Estimated by a model fitted to DFT

When orthorhombic SrCaSi(100)/orthorhombic AlGaN₂(010) [wurtzite (10-10)] is calculated with ML-estimated r2SCAN+rVV10, the work of separation is 1.69 J m⁻².